Machine-learning estimates, not calculations

surrogate r2SCAN+rVV10 predicts that Th(110) [Fm-3m]/NiB(110) [Cmcm] has a W_sep of 3.64 J/m².
surrogate r2SCAN+rVV10 predicts that GaAs(110) [F-43m]/CuInS2(101) [I-42d] has a W_sep of 0.77 J/m².
surrogate r2SCAN+rVV10 predicts that R-3m RbSmO2(0001) on P-31m CdAs2O6(10-11) has a W_sep of 0.72 J/m².
surrogate r2SCAN+rVV10 gives CoAl(110) [Pm-3m]/IrO2(101) [P42/mnm] a W_sep of 3.44 J/m².
surrogate r2SCAN+rVV10 predicts that K2MgH4(001) [I4/mmm]/Cu2S(101) [P43212] has a W_sep of 0.63 J/m².
surrogate r2SCAN+rVV10 predicts that TiRu(110) [Pm-3m]/Pd2Ge(11-21) [P-62m] has a W_sep of 3.76 J/m².
surrogate r2SCAN+rVV10 predicts that Mg(10-11) [P63/mmc]/Ga2O3(100) [C2/m] (remark: this method failed a lab check: work of separation) has a W_sep of 1.3 J/m².
surrogate r2SCAN+rVV10 predicts that Im-3m Cr(100) on Pm-3m MgAu(100) has a W_sep of 2.65 J/m².
surrogate r2SCAN+rVV10 predicts that MoC(11-20) [P-6m2]/SbI3(0001) [R-3] (remark: this method failed a lab check: work of separation) has a W_sep of 1.12 J/m².
surrogate r2SCAN+rVV10 gives OsB2(210) (ruthenium diboride type) covered by Ru(0001) (remark: this method has passed no lab check, and failed one on pairs that react) a W_sep of 4.26 J/m².
surrogate r2SCAN+rVV10 gives Nb(110) [Im-3m]/TeO2(100) [P41212] (remark: this method failed a lab check: work of separation) a W_sep of 4.43 J/m².
surrogate r2SCAN+rVV10 predicts that ScAlO3(001) [Pnma]/CdSe(10-10) [P63mc] has a W_sep of 0.54 J/m².
surrogate r2SCAN+rVV10 predicts that Im-3m Cr(100) on P63/mmc MgMoN2(10-12) (remark: this method failed a lab check: work of separation) has a W_sep of 4.08 J/m².
surrogate r2SCAN+rVV10 predicts that YZn(110) [Pm-3m]/Zr2Se(100) [Pnnm] has a W_sep of 1.88 J/m².
surrogate r2SCAN+rVV10 gives Pm-3n V3Si(110) on I4/mmm Ca4P2O(001) (remark: this method failed a lab check: work of separation) a W_sep of 1.72 J/m².
surrogate r2SCAN+rVV10 gives IrGe(101) [Pnma]/Sr4P2O(110) [I4/mmm] (remark: this method failed a lab check: work of separation) a W_sep of 1.23 J/m².
surrogate r2SCAN+rVV10 gives YB2(11-20) [P6/mmm]/YNi2(100) [Fd-3m] a W_sep of 2.99 J/m².
surrogate r2SCAN+rVV10 gives Ti2C(100) [Fd-3m]/CuAl(001) [C2/m] a W_sep of 2.96 J/m².
surrogate r2SCAN+rVV10 gives Si(111) [Fd-3m]/Rb2Se3(110) [Cmc21] a W_sep of 0.81 J/m².
surrogate r2SCAN+rVV10 predicts that TiNiSn(110) [F-43m]/NdOCl(001) [P4/nmm] has a W_sep of 0.62 J/m².
surrogate r2SCAN+rVV10 gives Ti2AlC(0001) [P63/mmc]/NbGa3(112) [I4/mmm] a W_sep of 3.98 J/m².
surrogate r2SCAN+rVV10 predicts that R-3m KTbS2(10-14) on Fm-3m PrN(100) has a W_sep of 0.8 J/m².
surrogate r2SCAN+rVV10 gives PdSi(111) (MnP type) covered by TiN(001) (remark: this method has passed no lab check, and failed one on pairs that react) a W_sep of 1.59 J/m².
surrogate r2SCAN+rVV10 gives W(110) [Im-3m]/CsPbCl3(100) [Pm-3m] (remark: this method failed a lab check: work of separation) a W_sep of 1.08 J/m².
surrogate r2SCAN+rVV10 predicts that NbPd3(112) [I4/mmm]/MoO2(100) [P42/mnm] has a W_sep of 2.28 J/m².
surrogate r2SCAN+rVV10 predicts that Pt(111) [Fm-3m]/FeNi(101) [P4/mmm] has a W_sep of 4.85 J/m².
surrogate r2SCAN+rVV10 gives Co(111) [Fm-3m]/PbO(100) [Pbcm] (remark: this method failed a lab check: work of separation) a W_sep of 0.93 J/m².
surrogate r2SCAN+rVV10 predicts that Zn(10-10) [P63/mmc]/TiAl3(101) [I4/mmm] has a W_sep of 2.59 J/m².
surrogate r2SCAN+rVV10 predicts that I4/mmm ZrH2(101) on I-42m Ag2ZnSnS4(001) (remark: this method failed a lab check: work of separation) has a W_sep of 1 J/m².
surrogate r2SCAN+rVV10 gives ScTaO4(010) [P2/c]/InTaO4(010) [P2/c] a W_sep of 2.19 J/m².
surrogate r2SCAN+rVV10 gives R-3m Bi(0001) on P-6m2 WC(11-20) a W_sep of 1.64 J/m².
surrogate r2SCAN+rVV10 gives BaSrTi2O6(110) [I4mm] [perovskite (100)]/SrHfO3(010) [Pnma] a W_sep of 3.1 J/m².